- MgCO2 in R-3m, #166: ML-r2SCAN+rVV10 static permittivity 6.42
- Ba7Mn21ZnHgS30 in Pnma, #62: ML-r2SCAN static permittivity 13.8
- NaYS2 in R-3m: ML-r2SCAN static permittivity 12.3
- Tb2In6Ga5HO20 in C2/c, #15: ML-r2SCAN static permittivity 14.5
- TcOF2 in Immm, #71: ML-r2SCAN+rVV10 and HSE06 static permittivity 18.7
- BaSi7N10 in Pc, #7: ML-r2SCAN static permittivity 11.6
- SrAg2HfO4 in I222, #23: ML-r2SCAN and r2SCAN+rVV10 static permittivity 13.7
- CuAlS2 (copper aluminum sulfide) in I-42d, #122: ML-r2SCAN static permittivity 7.8
- Sr2NiTeO6 in Fm-3m, #225: ML-r2SCAN static permittivity 16.0
- La4B6O15 in C2/c, #15: ML-r2SCAN static permittivity 14.2
- BaAg2Te2 in P-3m1, #164: ML-r2SCAN and r2SCAN+rVV10 static permittivity 12.7
- GaF3 (gallium trifluoride) in Pm-3m, #221: ML-r2SCAN+U and HSE06 static permittivity 6.08